Surrogate-model predictions

With estimated r2SCAN+rVV10, we obtain for P-4m2 InGaAs2(001) [zincblende (100)] on P4/nmm PrOCl(001) a work of separation of 0.46 J/m².
With estimated r2SCAN+rVV10, we obtain for orthorhombic ScGe(001)/rhombohedral RbDyS₂(0001) (remark: this method failed a lab check: work of separation) a work of separation of 0.25 J/m².
Calculations on hexagonal Re(10-11)/tetragonal Bi₂O₂Se(112) with estimated r2SCAN+rVV10 (remark: this method failed a lab check: work of separation) yield a work of separation of 2.25 J/m².
Calculations on Fm-3m Au(110) on Cmc21 SrBi2Ta2O9(100) with estimated r2SCAN+rVV10 (remark: this method failed a lab check: work of separation) yield a work of separation of 0.96 J/m².
Calculations on a Ru(0001)/LaPO₄(001) (monazite type) stack with estimated r2SCAN+rVV10 (remark: this method failed a lab check: a work of adhesion's change between two substrates) yield a work of separation of 0.96 J/m².
Calculations on hexagonal C(0001)/orthorhombic BiF₃(100) with estimated r2SCAN+rVV10 (remark: this method failed a lab check: work of separation) yield a work of separation of 0.29 J/m².
Calculations on an Y(0001)/TiSi-ended Ti₅Si₃(0001) (Mn5Si3 type) stack with estimated r2SCAN+rVV10 (remark: this method has passed no lab check, and failed one on pairs that react) yield a work of separation of 2.87 J/m².
With estimated r2SCAN+rVV10, we obtain for tetragonal Zr₂Ni(110)/cubic Cu₃Au(100) a work of separation of 3.57 J/m².
With estimated r2SCAN+rVV10, we obtain for TaN(10-10) [P-6m2]/tetragonal BaMoO₄(101) (remark: this method failed a lab check: work of separation) a work of separation of 0.38 J/m².
With estimated r2SCAN+rVV10, we obtain for cubic LaSn₃(100)/trigonal SiO₂(10-11) (remark: this method failed a lab check: work of separation) a work of separation of 2.21 J/m².
With estimated r2SCAN+rVV10, we obtain for tetragonal TiAl₃(101)/Td-TaIrTe₄(001) a work of separation of 1.14 J/m².
With estimated r2SCAN+rVV10, we obtain for Fm-3m Ca(100) on I4/mmm Ba3In2O6(001) (remark: this method failed a lab check: work of separation) a work of separation of 1.22 J/m².
Calculations on Pnma HfSi(210) on Fm-3m ZrC(100) with estimated r2SCAN+rVV10 yield a work of separation of 2.12 J/m².
Calculations on an Y(0001)/B-ended VB₂(0001) (aluminium diboride type) stack with estimated r2SCAN+rVV10 (remark: this method has passed no lab check, and failed one on pairs that react) yield a work of separation of 4.74 J/m².
With estimated r2SCAN+rVV10, we obtain for cubic ZnS(111)A/rhombohedral RbLaSe₂(0001) a work of separation of 0.21 J/m².
Calculations on A15 Nb₃Te(100)/cubic BaF₂(111) with estimated r2SCAN+rVV10 (remark: this method failed a lab check: work of separation) yield a work of separation of 0.76 J/m².
Calculations on tetragonal AlInAs₂(100) [zincblende (110)]/orthorhombic AgCuS(010) with estimated r2SCAN+rVV10 yield a work of separation of 0.92 J/m².
With estimated r2SCAN+rVV10, we obtain for Pnma NiGe(001) on P63/mcm Nb5N6(10-12) a work of separation of 2.11 J/m².
Calculations on CsCl-type TmTl(110)/cubic LaNi₂(110) with estimated r2SCAN+rVV10 yield a work of separation of 2.5 J/m².
With estimated r2SCAN+rVV10, we obtain for D022 NbGa₃(001)/A15 Nb₃Au(100) a work of separation of 3.83 J/m².
With estimated r2SCAN+rVV10, we obtain for cubic Sc₃InN(111)/CsCl-type YbIn(111) a work of separation of 2.41 J/m².
Calculations on monoclinic CuAl(001)/bcc Cr(110) with estimated r2SCAN+rVV10 yield a work of separation of 3.33 J/m².
Calculations on Pm-3m SrHg(100) on C2/m Ni3Sn4(100) with estimated r2SCAN+rVV10 yield a work of separation of 2.05 J/m².
Calculations on a CuPd(110)/WO₃(001) (monoclinic tungsten trioxide type) stack with estimated r2SCAN+rVV10 (remark: this method failed a lab check: a work of adhesion's change between two substrates) yield a work of separation of 0.73 J/m².
With estimated r2SCAN+rVV10, we obtain for fluorite-type PtIn₂(110)/fluorite-type HgF₂(110) (remark: this method failed a lab check: work of separation) a work of separation of 2.17 J/m².
Calculations on perovskite Ti₃AlN(100)/rhombohedral Ba₂BiSbO₆(01-12) with estimated r2SCAN+rVV10 (remark: this method failed a lab check: work of separation) yield a work of separation of 1.32 J/m².
Calculations on cubic TiRu(111)/C15 LuIr₂(110) with estimated r2SCAN+rVV10 yield a work of separation of 4.97 J/m².
Calculations on hexagonal WB₂(0001)/cubic YIr₂(111) with estimated r2SCAN+rVV10 yield a work of separation of 4.63 J/m².
Calculations on tetragonal FePt(001)/CsCl-type ThTe(110) with estimated r2SCAN+rVV10 yield a work of separation of 3.4 J/m².
With estimated r2SCAN+rVV10, we obtain for trigonal La₂O₂S(0001)/tetragonal BaHI(001) a work of separation of 0.21 J/m².
With estimated r2SCAN+rVV10, we obtain for hexagonal SrAg₅(11-21)/perovskite LaRhO₃(110) (remark: this method failed a lab check: work of separation) a work of separation of 1.98 J/m².
Calculations on hexagonal NbSe₂(0001)/tetragonal ScVO₄(100) with estimated r2SCAN+rVV10 (remark: this method failed a lab check: work of separation) yield a work of separation of 0.36 J/m².